According to ML-DFT-r2SCAN, Ru1 Si2 Zr6 (P-62m) has a cohesive energy of 6.13 eV/atom. At the ML-DFT-r2SCAN level, C10 Cu1 Hf5 Tc6 (P-3m1) shows a vibrational free energy F_vib at T = 600 K of -50 meV atom⁻¹. At the ML-r2SCAN+U level, Rb6Sn2O7 (P21/c) shows a predicted volume deformation potential of the minimum direct band gap of -2.39 eV. According to ML-DFT-r2SCAN, LaNiIr2 (R-3m) has an average imaginary part of the interband relative permittivity (800–2500 nm) of 59.1. At the ML-DFT-r2SCAN level, Zn2ScGaO5 (P63/mmc) shows an ionic permittivity of 8.6. According to ML-DFT-r2SCAN, Ge4 In1 Sc7 Si1 (P-3m1) has a ħω_p,min of 1.64 eV. According to ML-r2SCAN+rVV10, Cs2TiCl6 (Fm-3m) has a conduction-band density-of-states effective mass of 10.3 m_0. At the ML-DFT-r2SCAN level, Ni12FeSn3 (Pmmm) shows a ħω_p (max) of 2.74 eV.